{"formula": "Na8Mg4Si3Ge", "sg": "#225", "xc": "ML-PBEsol", "bulk modulus [GPa]": 30.6}
{"formula": "AlHf4Nb3", "sg": "P63/mmc", "xc": "ML-PBEsol", "bulk modulus [GPa]": 133}